Estimated by a model fitted to DFT

HfO2 (P21/c), vanadium migration by the interstitial mechanism, monoclinic, charge 0 by surrogate HSE => migration barrier 2.71 eV
4H-SiC (P6_3mc), Sc–Zn complex (ScSi–ZnSi) by ML-predicted HSE (remark: shallow levels aren't counted) => (0/-) thermodynamic transition level below the conduction band edge 2.76 eV
diamond cubic Si (Fd-3m), P on Si's site next to interstitial Li by ML-estimated HSE => association energy for (P_Si-Li_i)^2+ formed from P_Si^+ + Li_i^+ (energy cost of separating the pair) -0.55 eV